Machine-learning estimates, not calculations

Task: estimate the surrogate r²SCAN+rVV10 result for Ta5Ge3(110)/CoF2(101) (remark: this method failed a lab check: work of separation).
Answer: W_sep 2.1 J/m2

Task: estimate the surrogate r²SCAN+rVV10 result for TiN(100)/Ag(111).
Answer: W_sep 1.3 J/m2

Q: What does surrogate r²SCAN+rVV10 give for Zr3Te(110)/Re(10-10)?
A: The W_sep is 4.8 J/m2.

Q: What does surrogate r²SCAN+rVV10 give for YGe(111)/Cu(110)?
A: The W_sep is 2.6 J/m2.

Q: What does surrogate r²SCAN+rVV10 give for Pnma Cr3C(011) on Pm-3m LuMg(100)?
A: The W_sep is 3.9 J/m2.

Q: What does surrogate r²SCAN+rVV10 give for I4/mmm Ca4As2O(001) on P63mc BeO(11-20)?
A: The W_sep is 0.5 J/m2.

Task: estimate the surrogate r²SCAN+rVV10 result for NbAs(103)/ThTe(100).
Answer: W_sep 3.2 J/m2

Task: estimate the surrogate r²SCAN+rVV10 result for FeSi(100)/ZnSe2(100).
Answer: W_sep 1.9 J/m2